ruthenium containing dissolved hafnium at 600 kelvin / ML-r2SCAN meta-GGA / free energy of segregation to grain boundaries -0.5 eV
cobalt containing dissolved arsenic at 400 kelvin / ML-r2SCAN meta-GGA / free energy of segregation to grain boundaries -0.6 eV
Hg in Al at 400 K / ML-r2SCAN meta-GGA / free energy of segregation to grain boundaries -0.5 eV
palladium containing dissolved gallium at 600 kelvin / ML-r2SCAN meta-GGA / free energy of segregation to grain boundaries -0.3 eV
molybdenum containing dissolved rhenium at 400 kelvin / ML-r2SCAN meta-GGA / free energy of segregation to grain boundaries -0.4 eV
copper containing dissolved fluorine at 400 kelvin / ML-r2SCAN meta-GGA / free energy of segregation to grain boundaries -1.0 eV
Ga in hcp Co at 800 K / ML-r2SCAN meta-GGA / free energy of segregation to grain boundaries -0.2 eV
molybdenum containing dissolved hydrogen at 450 kelvin / ML-r2SCAN meta-GGA / free energy of segregation to grain boundaries -0.9 eV